# Output of a DFT surrogate (not calculations)

[ML-PBE0] Ba4CaS3O8 [I4/m]: high-frequency relative permittivity = 3.4
[ML-DFT-r2SCAN] YMgNpO6 [P-31c]: high-frequency dielectric constant ε∞ (r2SCAN) = 4.7
[ML-DFT-r2SCAN] NaAgZrSe3 [Pnma]: high-frequency dielectric constant ε∞ (r2SCAN) = 8
[ML-DFT-HSE06] Pt2HfS6 [P-31m]: high-frequency relative permittivity = 10
[ML-DFT-HSE06] AlCd5CuTe7 [Pmn21]: high-frequency relative permittivity = 7.2
[ML-r²SCAN and r²SCAN+rVV10] NiSb2F12 [P-1]: high-frequency relative permittivity = 2.3
[ML-DFT-r2SCAN] SrBiAgS3 [C2/m]: high-frequency dielectric constant ε∞ (r2SCAN) = 8
[ML-DFT-r2SCAN] BaBiO(AsO4) [P-1]: high-frequency dielectric constant ε∞ (r2SCAN) = 3.6
[ML-DFT-HSE06] KH2PO2 [C2/c]: high-frequency relative permittivity = 2.2
[ML-DFT-HSE06] Al3Cu6Si2B3Se16 [P21]: high-frequency relative permittivity = 6.8
[ML-r²SCAN+U and HSE06] Gd2Te4SO14 [P-1]: high-frequency relative permittivity = 3.6
[ML-HSEsol] C9H20N4 [Cmc21]: high-frequency relative permittivity = 2.4
[ML-DFT-r2SCAN] BaTiN2 [P4/nmm]: high-frequency relative permittivity = 7.6
[ML-DFT-HSE06] Cs2PbGe [Ibca]: high-frequency relative permittivity = 7.8
[ML-DFT-HSE06] ZnAl2O4 [I41/amd]: high-frequency relative permittivity = 3.1
[ML-r²SCAN+U and HSE06] Cs2KVF6 [C2/m]: high-frequency relative permittivity = 2.2
[ML-HSE06, on the structure from r²SCAN+U] TiSe2O5 [C2/c]: high-frequency relative permittivity = 4.3
[ML-DFT-r2SCAN] Tb3HoNp8Cu4Te20 [P-1]: high-frequency relative permittivity = 12
[ML-PBEsol+U] Mn2As2O7 [P-1]: high-frequency relative permittivity = 3.8
[ML-DFT-r2SCAN] Li6LaAs3 [P31m]: high-frequency relative permittivity = 9
[ML-DFT-r2SCAN] La4Ge2Rh2CO15 [P-1]: high-frequency relative permittivity = 5.0
[ML-DFT-HSE06] Mg2In2S5 [P-3m1]: high-frequency relative permittivity = 5.1
[ML-DFT-HSE06] ZnMn(PO4)2 [P-42m]: high-frequency relative permittivity = 3.6
[ML-DFT-r2SCAN] Gd2TiSeO7 [P-1]: high-frequency relative permittivity = 4.4